1. Ca8Cu2Au (Cm): ML-r²SCAN plasma energy ħω_p 2.57 eV
2. Mg3Ag2Au (P-3m1): ML-r²SCAN resistivity ρ at 300 K 4.9 μΩ-cm